Estimates, from a fitted model

# ML-estimated high-frequency dielectric constant; ML-estimated fundamental gap [eV]; ML-estimated compression modulus [GPa]; ML-estimated thermal conductivity [W/(m K)]; ML-estimated volume per atom [Å³]
MgSe$_{2}$: 6.5, 2.50, 58, 2.87, 22.3
PdNbNaO$_{5}$: 5.3, 1.79, 85, 3.43, 12.53
orthorhombic Mg$_{2}$GeTe$_{4}$ (Pnma): 8, 0.88, 31.8, 1.17, 30.2
YFeS3: 9, 0.84, 72, 1.93, 19.61
MnHBrC: 4.4, 3.20, 31.3, 4.02, 15.48
Al0.64In0.117Ga0.013B0.23N (P63mc): 4.4, 4.53, 200, 7.3, 10.20
CrCu$_{2}$O$_{5}$: 5.5, 1.43, 54, 2.39, 12.42
Sr$_{0.6}$Ba$_{0.4}$O: 3.6, 4.89, 83, 2.65, 18.68
Rb2Li2GeSe4: 4.2, 2.51, 19.3, 0.85, 28.1
monoclinic Li$_{5}$SiP$_{3}$ (P2$_{1}$/c): 6.9, 2.41, 44.8, 4.26, 15.87
Tl$_{2}$S$_{3}$ (dithallium trisulfide): 7.7, 1.67, 23.9, 0.74, 25.8
Yb2Pb2O7: 5.2, 2.77, 167, 1.99, 13.36
LuEuO$_{3}$: 4.2, 3.81, 154, 4.27, 13.89
KSrAs: 6.2, 1.02, 28.5, 1.54, 33.7
Ba$_{3}$H$_{2}$Ho$_{2}$O$_{5}$: 4.2, 3.72, 80, 1.86, 16.74
CrCs$_{3}$O$_{3}$: 3.3, 2.14, 25.5, 0.81, 25.1
Nb$_{3}$Sm$_{3}$Zn$_{2}$O$_{14}$: 4.5, 3.73, 143, 1.39, 12.66
CuGa0.53Cr0.47O2: 5.4, 2.94, 167, 4.23, 11.08
Ba2Al12Zn2O22: 2.7, 5.84, 115, 3.19, 13.10
ICl$_{5}$ (iodine pentachloride): 4.1, 2.71, 8.6, 0.73, 29.9
Hg$_{3}$CoS$_{4}$: 8, 1.33, 53, 0.79, 22.6
Cr$_{2}$Fe$_{0.87}$Ag$_{0.13}$S$_{4}$: 12, 0.98, 84, 2.66, 17.86
EuBe$_{2}$As$_{0.02}$Sb$_{1.98}$: 12, 0.58, 51, 6.2, 22.7
PtCu$_{2}$S$_{3}$: 12, 0.81, 92, 3.43, 17.32
Li0.1K2.9AlO3: 2.5, 4.61, 48.4, 1.50, 17.29
Ru$_{2}$PbO$_{6}$: 11, 0.34, 105, 5.2, 13.22
Pb1.83Mg0.64Nb1.36O6.39: 5.6, 3.46, 100, 1.17, 13.39
Fe7BiO12: 6.5, 2.01, 181, 5.3, 10.84
CdErCl$_{5}$: 3.1, 5.49, 22.1, 0.98, 27.4
MnBi0.32Sb1.68Te4: 30, 0.17, 31.0, 1.09, 30.4
Nd2TeCuO6: 4.6, 2.17, 103, 1.84, 13.74
Al$_{0.12}$Ga$_{0.3572}$Ag$_{0.0228}$In$_{0.5}$P: 9, 1.98, 76, 6.3, 22.8